ordered Sr3Al0.5In0.5N3 (space group P-1); ML-r2SCAN+rVV10 (remark: without LO-TO splitting); highest-frequency Γ mode without LO–TO splitting: 647 1/cm
amorphous La-Al-Ba-Y-O-N (cation ratio La:Al:Ba:Y = 39:22:21:18, N/(N+O) = 0.2); ML-DFT (r2SCAN) (remark: a learned potential made the glass); static relative permittivity: 20.0
AgSnSbSe3 (space group P3m1), Sb and Ag on each other's sites, charge: 0; ML-DFT (r2SCAN); formation energy of a close antisite pair: 0.28 eV
Ta2AlC(0001)/GaF3(01-12); ML-r2SCAN+rVV10 with HSE06 band edges (remark: this method failed a lab check); Ec − EF at the interface: 1.15 eV